# A fitted model's guesses for known or invented materials

When AgIn₂SbO₆ [R3, no. 146] is calculated with ML-r2SCAN, the predicted E_gap is 0.50 eV.
When K₄Li₄Mo₄W₃O₂₅ [R-3m, no. 166] is calculated with ML-r²SCAN+U, the m_e* is 11.4 m0.